Estimated by a model fitted to DFT

film of cubic LaTe(100) on cubic RhSi(110) | surrogate r2SCAN+rVV10 | work per unit area to separate the interface into two free surfaces: 1.86 J m-2
Ru(0001)/andalusite-type Al<sub>2</sub>SiO<sub>5</sub>(101) interface | surrogate r2SCAN+rVV10 (remark: this method failed a lab check: a work of adhesion's change between two substrates) | reversible work per unit area to separate the interface into two free surfaces: 1.08 J m-2
film of hexagonal TaSi<sub>2</sub>(10-11) on D03 LaMg<sub>3</sub>(100) | surrogate r2SCAN+rVV10 | work per unit area to separate the interface into two free surfaces: 2.58 J m-2
film of cubic MgPd(111) on cubic HfN(100) | surrogate r2SCAN+rVV10 | work per unit area to separate the interface into two free surfaces: 2.33 J m-2
Ce(111)/Pd-terminated delafossite-type PdCoO<sub>2</sub>(0001) interface | surrogate r2SCAN+rVV10 (remark: this method has passed no lab check, and failed one on pairs that react) | reversible work per unit area to separate the interface into two free surfaces: 4.84 J m-2
Pm-3n Nb3Te(110) on Pnma Fe3C(010) | surrogate r2SCAN+rVV10 | work per unit area to separate the interface into two free surfaces: 4.56 J m-2
film of body-centered cubic W(100) on orthorhombic CuSe<sub>2</sub>(010) | surrogate r2SCAN+rVV10 | work per unit area to separate the interface into two free surfaces: 3.73 J m-2
Fm-3m Rh(100) on R-3c InF3(10-14) | surrogate r2SCAN+rVV10 (remark: this method failed a lab check: work of separation) | work per unit area to separate the interface into two free surfaces: 1.34 J m-2
film of monoclinic CoGe(001) on palmierite-type Sr<sub>3</sub>V<sub>2</sub>O<sub>8</sub>(01-12) | surrogate r2SCAN+rVV10 (remark: this method failed a lab check: work of separation) | work per unit area to separate the interface into two free surfaces: 1.48 J m-2
film of tetragonal CuAl<sub>2</sub>(211) on face-centered cubic Pt(100) | surrogate r2SCAN+rVV10 | work per unit area to separate the interface into two free surfaces: 5.4 J m-2
film of tetragonal NbTe<sub>4</sub>(100) on orthorhombic FeAl<sub>6</sub>(111) | surrogate r2SCAN+rVV10 | work per unit area to separate the interface into two free surfaces: 0.96 J m-2
film of hexagonal YCu<sub>5</sub>(11-21) on cubic Laves phase PrMg<sub>2</sub>(110) | surrogate r2SCAN+rVV10 | work per unit area to separate the interface into two free surfaces: 2.46 J m-2